Q: What does ML-r2SCAN+rVV10 give for KRb₃Zr₄Ag₄S₁₂ (P1̄)?
A: The atomization energy per atom with SOC is 4.53 eV atom⁻¹.

Q: What does ML-r2SCAN give for TmAu₄ (I4/m)?
A: The atomization energy per atom with SOC is 4.31 eV atom⁻¹.

Task: estimate the ML-r2SCAN result for Sr₃In₄Ag₁₇Au₂ (Immm).
Answer: atomization energy per atom with SOC 2.91 eV atom⁻¹

Task: estimate the ML-r2SCAN result for Ni2PtPdSi2 (P4mm).
Answer: atomization energy per atom with SOC 5.28 eV atom⁻¹